Estimates from a network trained on simulations for possibly hypothetical materials.

With ML-r2SCAN+D3, we obtain for a-Se53S28Ge19 (remark: a learned potential made the glass) an estimated bandgap energy with band tails omitted of 1.96 eV.
Calculations on the (103) surface plane of RhZn3 in P-4m2, No. 115 with ML-r2SCAN meta-GGA yield a γ_surf of 1.33 J m⁻².
With ML-r2SCAN meta-GGA, we obtain for the (110) surface of Cu3SnS4 in I-42m a γ_surf of 0.53 J m⁻².
Calculations on Ba4Ca2Y6Mg in C2/m, No. 12 with ML-r2SCAN meta-GGA yield a ρ(300 K) of 167 uOhm cm.
With ML-r2SCAN+rVV10 with HSE06 band edges, we obtain for orthorhombic Cu2CdGeS4 (010) on top of hexagonal MoSe2 (0001) an Ev(Cu2CdGeS4) - Ev(MoSe2) of -0.46 eV.
Calculations on AgNbS3 in P31, No. 144 (temperature: 300) with ML-r2SCAN+D4 yield a lattice contribution to the thermal conductivity at 300 K (directional average, single isotope per element, r2SCAN + BTE) of 1.55 W/m·K.
With ML-r2SCAN meta-GGA, we obtain for Pd4Au3Ga in I4/mmm, No. 139 a plasma frequency ωp of 4.93 eV.
Calculations on the (221) surface plane of Hf3Sc3Si4 in P4/nbm, No. 125 with ML-r2SCAN meta-GGA yield an electron work function of 3.77 eV.
Calculations on ZrCr2 on AlN(0001) with ML-r2SCAN with HSE06 band edges (remark: this method failed a lab check) yield an electron Schottky barrier of 2.88 eV.
With ML-r2SCAN+rVV10, we obtain for RbBa12Bi8P3 in C2/m, No. 12 (remark: without LO-TO splitting) a highest-frequency Γ mode without LO–TO splitting of 271 1/cm.
Calculations on P63/mmc PdTe(10-10) on P4/nmm PrOI(001) with ML-r2SCAN+rVV10 with HSE06 band edges (remark: this method failed a lab check; 4f levels left out) yield an electron Schottky barrier of 2.40 eV.
With ML-r2SCAN meta-GGA, we obtain for the (100) surface plane of Nb3In3W4N9 in P4/nmm, No. 129 a γ_surf of 1.17 J m⁻².